Properties predicted by machine learning for possibly hypothetical materials (not simulated directly):

Calculations on amorphous Fe75Mo15Ti10 with ML-r2SCAN (remark: a learned potential made the glass; the modulus is about 15% above a fully relaxed glass's) yield an E of 140 GPa.
Calculations on amorphous silicon boron phosphorus oxide (Si0.58B0.26P0.16O1.95) with ML-r2SCAN+rVV10 (remark: a learned potential made the glass) yield an E of 50.5 GPa.
With ML-r2SCAN+rVV10, we obtain for melt-quenched amorphous Ag40Se40S20 (remark: a learned potential made the glass) an E of 32.6 GPa.
With ML-r2SCAN+rVV10, we obtain for melt-quenched amorphous W0.5Hf0.5O1.25N0.83 (remark: a learned potential made the glass) an E of 124 GPa.